O6Ra2TaY (P-3m1) was studied in ML-PBE0, of the electrons alone, at long wavelengths, where its index of refraction equals 2.0.
Ag3Bi3O8Ti (R-3m) was studied in ML-HSE06, where its index of refraction equals 2.4.